Machine-learning estimates, not calculations

P4mm BaTiO3(100) on Fm-3m LiCl(100) | ML-estimated r2SCAN+rVV10 | ideal work of separation (W$_{sep}$): 0.49 J/m^2
Pm-3m AuZn(110) on I4/mmm WSi2(110) | ML-estimated r2SCAN+rVV10 | ideal work of separation (W$_{sep}$): 2.66 J/m^2
cubic BaNbO$_{3}$(100)/tetragonal TiAl(101) | ML-estimated r2SCAN+rVV10 | ideal work of separation (W$_{sep}$): 2.24 J/m^2
hexagonal ZnO(10$\bar{1}$0)/cubic LaN(100) | ML-estimated r2SCAN+rVV10 | ideal work of separation (W$_{sep}$): 1.51 J/m^2
orthorhombic ZrSi$_{2}$(021)/tetragonal AlGaAs$_{2}$(112) [zincblende (110)] | ML-estimated r2SCAN+rVV10 (remark: this method failed a lab check: work of separation) | ideal work of separation (W$_{sep}$): 1.16 J/m^2
rhombohedral RbHoO$_{2}$(10$\bar{1}$1)/tetragonal MgSiAs$_{2}$(110) | ML-estimated r2SCAN+rVV10 | ideal work of separation (W$_{sep}$): 1.08 J/m^2
Re(0001)–CuAl2-type Ni$_{2}$B(101) interface | ML-estimated r2SCAN+rVV10 (remark: this method has passed no lab check, and failed one on pairs that react) | separation work: 5.17 J/m^2
Pm-3m TmTl(111) on Pm-3m ScRh3(111) | ML-estimated r2SCAN+rVV10 | ideal work of separation (W$_{sep}$): 3.29 J/m^2
Pm-3m SmRh(110) on C2/m NbSb2(001) | ML-estimated r2SCAN+rVV10 | ideal work of separation (W$_{sep}$): 2.79 J/m^2
cubic YB$_{6}$(110)/hexagonal Zr$_{5}$Si$_{3}$(10$\bar{1}$0) | ML-estimated r2SCAN+rVV10 | ideal work of separation (W$_{sep}$): 4.47 J/m^2
hexagonal WC(11$\bar{2}$0)/orthorhombic SrCaGe(001) | ML-estimated r2SCAN+rVV10 (remark: this method failed a lab check: work of separation) | ideal work of separation (W$_{sep}$): 2.24 J/m^2
W(110)–Zr-terminated orthorhombic perovskite-type SrZrO$_{3}$(010) interface | ML-estimated r2SCAN+rVV10 (remark: this method failed a lab check: a work of adhesion's change between two substrates) | separation work: 1.86 J/m^2
cubic SrPd$_{2}$(110)/orthorhombic ZrGe$_{2}$(010) | ML-estimated r2SCAN+rVV10 | ideal work of separation (W$_{sep}$): 2.73 J/m^2
orthorhombic CsPbBr$_{3}$(010)/tetragonal SnF$_{4}$(001) | ML-estimated r2SCAN+rVV10 | ideal work of separation (W$_{sep}$): 0.32 J/m^2
hexagonal YCu$_{5}$(0001)/hexagonal KSnAs(10$\bar{1}$0) | ML-estimated r2SCAN+rVV10 (remark: this method failed a lab check: work of separation) | ideal work of separation (W$_{sep}$): 1.33 J/m^2
cubic TaC(100)/orthorhombic Zr$_{3}$AlN(001) | ML-estimated r2SCAN+rVV10 | ideal work of separation (W$_{sep}$): 2.97 J/m^2